{"compound": "Ca3VZnIrO9", "space_group": "P2_1/c, no. 14", "method": "ML-r2SCAN", "effective mass (holes) [m0]": 7.3}
{"compound": "interface between ScGa2 and AlGaN2(0001)", "method": "ML-r2SCAN", "interface energy [J m⁻²]": 0.58}
{"compound": "HgBe4Te4Se", "space_group": "Imm2, no. 44", "system": "missing Te atom, in the growth that favours it most", "method": "ML-r2SCAN+rVV10 with HSE06 band edges", "remark": "further charges may be stable", "defect formation energy E^f for a mid-gap Fermi level [eV]": 1.90}
{"compound": "SrTiN2(001) (P4/nmm)/Ge(110) (Fd-3m) interface", "method": "ML-r2SCAN+rVV10 with HSE06 band edges", "valence band step from the substrate to the film [eV]": -0.75}
{"compound": "PtSiS", "space_group": "P42/mnm", "method": "ML-r2SCAN", "remark": "without LO-TO splitting", "highest-frequency Γ mode without LO–TO splitting [1/cm]": 503}
{"compound": "Hf0.7La0.3O1.85–4H-SiC interface", "method": "ML-r2SCAN with hybrid band edges", "remark": "a learned potential made the glass; this method failed a lab check", "conduction-edge offset (insulator minus the semiconductor) [eV]": 0.68}
{"compound": "amorphous Ge44Ga15Se41", "method": "ML-r2SCAN", "remark": "a learned potential made the glass", "static k value": 19.1}
{"compound": "SrTc6TiO12", "space_group": "P3, no. 143", "method": "ML-r2SCAN+U", "predicted band gap E_g [eV]": 0.88}
{"compound": "Zr4RhCu", "space_group": "P4/mmm", "method": "ML-r2SCAN", "resistivity ρ at 300 K [μΩ·cm]": 34.2}
{"compound": "Hf0.56B0.34Ge0.1O1.83 glass", "method": "ML-r2SCAN+rVV10", "remark": "a learned potential made the glass", "mass density [g/cc]": 6.78}
{"compound": "MnPd3", "space_group": "Pm-3m, no. 221", "system": "neutral missing Pd atom, Pd-rich", "method": "ML-r2SCAN", "E_f [eV]": 1.53}
{"compound": "amorphous Ga70Sr23Sc7 oxynitride with 26% N", "method": "ML-r2SCAN", "remark": "a learned potential made the glass", "energy of formation per atom [eV per atom]": -2.08}
{"compound": "CsNaB10O14(OH)4", "space_group": "Pc, no. 7", "method": "ML-r2SCAN", "predicted band gap E_g [eV]": 6.41}
{"compound": "(331) MnNiSn surface", "space_group": "F-43m, no. 216", "method": "ML-r2SCAN", "E_surf [J m⁻²]": 1.40}
{"compound": "KPmCdTe3", "space_group": "Cmcm", "method": "ML-r2SCAN+rVV10", "remark": "without LO-TO splitting", "highest-frequency Γ mode without LO–TO splitting [1/cm]": 166}
{"compound": "LaAlO3/BiScO3 grown on SrHfO3(001)", "method": "an ML model of a dielectric-dependent hybrid with spin–orbit coupling", "remark": "this method failed a lab check", "valence band step from the second layer to the first layer [eV]": -0.62}
{"compound": "Y-doped Rh at 800 K", "method": "ML-r2SCAN", "GB segregation free energy [eV]": -1.17}
{"compound": "Al0.8Y0.11Ti0.09O1.545 glass", "method": "ML-r2SCAN", "remark": "a learned potential made the glass", "energy of formation per atom [eV per atom]": -3.19}
{"compound": "(30-31) Sr2NiGe3 surface", "space_group": "P6/mmm, no. 191", "method": "ML-RPBE", "adsorption energy of OH calculated with the RPBE functional [eV]": -1.15}
{"compound": "KHgBr3", "space_group": "C2/c", "method": "ML-r2SCAN+rVV10", "predicted band gap E_g [eV]": 2.12}
{"compound": "In0.625Ga0.375As0.1875P0.8125/CdS0.375Se0.375Te0.25 grown on InP(001)", "method": "ML-HSE06 with spin–orbit coupling", "remark": "this method failed a lab check", "conduction band step from the first layer to the second layer [eV]": -0.22}
{"compound": "BiCuPtS3", "space_group": "P2_12_12_1, no. 19", "system": "antisite Pt on the Bi sublattice, in the growth that favours it most", "method": "ML-r2SCAN with HSE06 band edges", "remark": "further charges may be stable", "defect formation energy E^f for a mid-gap Fermi level [eV]": 1.59}
{"compound": "InGe2Te3Br17", "space_group": "I4/mcm, no. 140", "system": "neutral missing In atom, In-rich", "method": "ML-r2SCAN+rVV10", "E_f [eV]": 4.40}
{"compound": "Ba10Zr3V6Ir3O34", "space_group": "P3c1, no. 158", "method": "ML-r2SCAN+U and HSE06", "static k value": 37.9}
{"compound": "R-3c Ga2O3(01-12) on R-3m AgScO2(0001)", "method": "ML-r2SCAN+rVV10", "remark": "this method failed a lab check", "work of separation [J m⁻²]": 1.04}
{"compound": "β-Al0.25In0.25Ga1.5O3/β-Al1.5In0.25Ga0.25O3 grown on β-Al0.5In0.25Ga1.25O3(010)", "method": "an ML model of a dielectric-dependent hybrid with spin–orbit coupling", "remark": "this method failed a lab check", "conduction band step from the first layer to the second layer [eV]": 0.96}
{"compound": "KVMoO6", "space_group": "Pnma", "system": "at 300 K", "method": "ML-r2SCAN", "lattice thermal conductivity κ_pure of isotopically pure material [W/(m·K)]": 1.39}
{"compound": "CaYCuS3", "space_group": "Cmcm, no. 63", "method": "ML-r2SCAN and r2SCAN+rVV10", "high-frequency dielectric constant ε_∞": 6.20}
{"compound": "NdTe(100) (Fm-3m)/MgGeAs2(001) (I-42d)", "method": "ML-r2SCAN+rVV10", "remark": "this method failed a lab check", "work of separation [J m⁻²]": 1.32}
{"compound": "GaCrO3", "space_group": "R3c, no. 161", "method": "ML-r2SCAN+U", "predicted band gap E_g [eV]": 3.05}
{"compound": "SiO2 covered by Ca3Mo", "method": "ML-r2SCAN", "remark": "a learned potential made the glass; this method failed a lab check", "effective work function [eV]": 3.01}
{"compound": "CdP2O6", "space_group": "C2/m, no. 12", "system": "interstitial H atom", "method": "ML-HSE06", "remark": "further charges may be stable", "trap level E_t − E_v (0/+1) [eV]": 4.50}